Surrogate-model predictions for known or invented materials (not calculations).

- Co2Sb3As (P21): ML-r²SCAN+rVV10 compression modulus 119 GPa
- elpasolite-type (NH₄)₂NaGaF₆, (111) surface: ML-r2SCAN meta-GGA IP 8.13 eV